Approximate values from a learned model (not first-principles results)

Compound  Functional  Shortest distance across [Å]
rhombohedral CuGaO2(01-12) covered by cubic KCl(110)  ML-r²SCAN+rVV10  2.50
P63/mmc Be(10-10) on Pm-3m BaSnO3(100)  ML-r²SCAN+rVV10  1.57
orthorhombic Ti9Se2(010) covered by trigonal BaMg2Bi2(0001)  ML-r²SCAN+rVV10  2.63
hexagonal MoSe2(0001) covered by cubic ZrIr3(111)  ML-r²SCAN+rVV10  2.48
tetragonal Bi2O2Se(103) covered by cubic LaRu2(110)  ML-r²SCAN+rVV10  2.01
TiO2(100) (P42/mnm) covered by hexagonal TaB2(0001), coincidence cell 2  ML-r²SCAN+rVV10  1.98
P4/mmm TiAl(001) on Pnma BaCu2Se2(100)  ML-r²SCAN+rVV10  2.48
cubic Si(100) covered by tetragonal AgTaF6(110), coincidence cell 2  ML-r²SCAN+rVV10  1.73
cubic InAs(110) covered by orthorhombic GeSe(100)  ML-r²SCAN+rVV10  2.78
trigonal SiO2(01-11) covered by C49 ZrSi2(010)  ML-r²SCAN+rVV10  2.02
orthorhombic Pb3O4(110) covered by tetragonal PtS(100)  ML-r²SCAN+rVV10  2.05
tetragonal CuInSe2(101) covered by trigonal SrSb2O6(10-11)  ML-r²SCAN+rVV10  2.08
P-62m Pt2Ge(11-21) on F-43m InP(111)A, fit 3  ML-r²SCAN+rVV10  2.24
orthorhombic ScAlN2(110) [wurtzite (10-10)] covered by β-Ta2N(10-10), coincidence cell 3  ML-r²SCAN+rVV10  2.01
tetragonal Bi2O2Se(112) covered by orthorhombic Sr3GeO(010)  ML-r²SCAN+rVV10  2.17
cuprite Cu2O(111) covered by orthorhombic MoP2(111)  ML-r²SCAN+rVV10  1.90